Calculated results with some random noise added

According to approximate HSE06, the Sb-Si pair (Sb$_\text{Si}$–Si$_\text{i}$) in diamond cubic Si (space group Fd$\bar{3}$m) has a (+2/+3) level relative to the valence band maximum of 0.12 eV.